# Neural-network predictions for materials that may not exist

rhombohedral Cu2HgSnS4 (space group No. 161) was studied in ML-r²SCAN, where its electron-phonon resistivity at 300 K equals 68 μΩ cm.